| Crystal | Space group | Case | Method | Remark | Valence band maximum below the vacuum level [eV] |
|---|---|---|---|---|---|
| Zn3(PO4)2 | P21/c | (100) surface, from the bulk band edges | ML-DFT-r2SCAN | - | 7.73 |
| orthorhombic TiK2O2S(100) surface | Cmcm | from the bulk band edges | ML-DFT-HSE06 | - | 4.07 |
| Al3O3(BO3) | P63/m | (11-22) surface, from the bulk band edges | ML-DFT-r2SCAN | - | 8.07 |
| SnZnCs$_2$Te$_4$ | Fddd | (011) slab, from the bulk band edges | ML-r2SCAN+rVV10 | - | 4.42 |
| orthorhombic Hf2CdSrO6(010) surface | Pmn21 | from the bulk band edges | ML-DFT-HSE06 | - | 7.00 |
| Fe$_2$Na$_3$S$_4$ | Pnma | (121) slab, from the bulk band edges | ML-DFT-HSE06 | - | 5.62 |
| SrCaN2 | C2/m | (001) surface, from the bulk band edges | ML-DFT-HSE06 | - | 2.33 |
| MnVF6 | Fm-3m | (110) surface, from the bulk band edges | ML-DFT-HSE06 | - | 8.10 |
| MgV$_2$O$_{10}$P$_2$ | C2 | (101) slab, from the bulk band edges | ML-r2SCAN+U | - | 7.01 |
| K$_2$S$_3$O$_6$ | Pnma | (100) slab, from the bulk band edges | ML-DFT-r2SCAN | - | 5.91 |
| ordered Mg$_{2.5}$Zn$_{0.5}$Sb$_2$ | I2$_1$2$_1$2$_1$ | (102) slab, from the bulk band edges | ML-r2SCAN+rVV10 | - | 4.60 |
| CdAg$_2$GeS$_4$ | Pmn2$_1$ | (120) slab, from the bulk band edges | ML-DFT-HSE06 | - | 6.10 |
| C$_{14}$H$_{20}$ClIrN$_2$S | P-1 | (121) slab, from the bulk band edges | ML-DFT-HSE06 | - | 5.63 |
| SrSiO$_3$ | P2$_1$2$_1$2$_1$ | (100) slab, from the bulk band edges | ML-DFT-r2SCAN | - | 6.85 |
| CuV$_6$Nb$_3$Tb$_3$O$_{24}$ | P-1 | (101) slab, from the bulk band edges | ML-DFT-HSE06 | 4f levels left out | 6.09 |
| ScSr$_2$GeP | P2$_1$/m | (10-1) slab, from the bulk band edges | ML-r2SCAN+rVV10 | - | 2.90 |
| Hf$_2$Cs$_3$Br$_{11}$ | P2$_1$/c | (001) slab, from the bulk band edges | ML-DFT-HSE06 | - | 7.16 |
| Nb$_2$CdBa$_3$O$_9$ | P-3c1 | (01-12) slab, from the bulk band edges | ML-DFT-HSE06 | - | 6.45 |
| MoGaCuO$_5$ | Pca2$_1$ | (010) slab, from the bulk band edges | ML-DFT-r2SCAN | - | 5.87 |
| LaSc2Nb3O9 | Pnma | (001) surface, from the bulk band edges | ML-DFT-HSE06 | - | 3.71 |
| LuTi8Nb8Sb7O48 | P1 | (001) surface, from the bulk band edges | ML-DFT-HSE06 | - | 6.87 |
| ordered BaSe$_{0.5}$Te$_{0.5}$ | R-3m | (10-11) slab, from the bulk band edges | ML-DFT-HSE06 | - | 5.12 |
| SrCaRuH6 | F-43m | (111) surface, from the bulk band edges | ML-DFT-HSE06 | - | 4.46 |
| AlZnSbS | R3m | (11-20) slab, from the bulk band edges | ML-DFT-HSE06 | - | 5.01 |
| Ca$_2$PN$_3$ | P4$_2$/nmc | (001) slab, from the bulk band edges | ML-DFT-HSE06 | - | 2.70 |
| TlAgF$_6$ | R-3 | (0001) slab, from the bulk band edges | ML-DFT-r2SCAN | - | 9.89 |
| SrIrO4 | C2/c | (001) surface, from the bulk band edges | ML-DFT-HSE06 | - | 6.95 |
| Sr2LaAlS5 | Cmc21 | (100) surface, from the bulk band edges | ML-DFT-HSE06 | - | 5.59 |
| Zn$_6$O$_5$F$_2$ | I-4m2 | (100) slab, from the bulk band edges | ML-DFT-r2SCAN | - | 6.50 |
| BaGeF6 | R-3 | (01-12) surface, from the bulk band edges | ML-DFT-HSE06 | - | 10.84 |
| MgO2 | Pna21 | (110) surface, from the bulk band edges | ML-DFT-r2SCAN | - | 6.19 |
| Y$_3$NaF$_{10}$ | Fm-3m | (111) slab, from the bulk band edges | ML-DFT-HSE06 | - | 10.10 |